A fitted model's guesses for possibly hypothetical materials (not simulated directly).

hexagonal As3HSr5 in P6_3/mcm by ML-r2SCAN => effective mass of electrons 1.04 m₀
monoclinic Al2Ba3S2Se4 in C2/c by ML-r2SCAN+rVV10 => effective mass of electrons 0.97 m₀
La3Se4 on c-BN (001) by ML-r2SCAN with HSE06 band edges (remark: this method failed a lab check) => electron injection barrier 3.20 eV
V5Ru2 in R-3m, (10-10) surface by ML-r2SCAN => E_surf 3.25 J m-2
Sc5Si3 on InGaP2 (110) by ML-r2SCAN => interfacial energy -0.75 J m-2
rhombohedral GaMnTiW13 in R-3m by ML-r2SCAN => enthalpy of formation 0.03 eV atom⁻¹
rhombohedral Cr3InS8Zn2 in R-3m by ML-r2SCAN => εs 11.6
Li(110) on LiTaO3(10−10) (lithium niobate structure) by ML-r2SCAN+rVV10 with HSE06 band edges => electron injection barrier 0.42 eV
rhombohedral BS in R-3m, phosphorus substitutional on sulfur, in the growth regime where the defect forms most readily by ML-r2SCAN+rVV10 with HSE06 band edges (remark: further charges may be stable) => defect formation enthalpy with the Fermi energy at midgap 0.72 eV
P41212 SiO2(100) on Fd-3m Bi2Sn2O7(110) by ML-r2SCAN+rVV10 with HSE06 band edges => valence band discontinuity ΔEv (positive if higher in the film) -1.38 eV
tetragonal AgAsN2 in I-42d, (112) facet by ML-r2SCAN => E_surf 1.18 J m-2
FePa2O6 in C2/c by ML-r2SCAN+U => shear modulus 58 GPa
Ni4CoBe2 in I4/mmm, (110) surface by ML-r2SCAN => E_surf 2.48 J m-2
ML SnO supported on Cu (100) by ML-r2SCAN+rVV10 with HSE06 band edges (remark: this method failed a lab check) => electron injection barrier 1.59 eV
a-HfO2–crystalline IrNb interface by ML-r2SCAN (remark: a learned potential made the glass) => work of separation W_sep without relaxation 3.78 J m-2
orthorhombic AgF4NaZn in Pnma, (010) facet by ML-r2SCAN => ionization potential 5.90 eV